Output of a DFT surrogate for materials that may not exist (not first-principles results):

crystal; space group; functional; imaginary part of the interband dielectric function at 1 eV
BaScZn2; Pmm2, #25; ML-DFT-r2SCAN; 28.2
Cs2Mn3; I4/mmm; ML-DFT-r2SCAN; 14.8
BaZrNb7Sb3; R-3m, #166; ML-r2SCAN+rVV10; 35.0
YCo2Cu3; Pmma, #51; ML-DFT-r2SCAN; 42.2
Ti3Re2Au; P4/mmm; ML-DFT-r2SCAN; 30.4
YRu6P4; P-6m2; ML-DFT-r2SCAN; 31.0
ZrNbSi2; Pmc21; ML-DFT-r2SCAN; 33.7
Sc3Ge2S; Immm; ML-DFT-r2SCAN; 19.5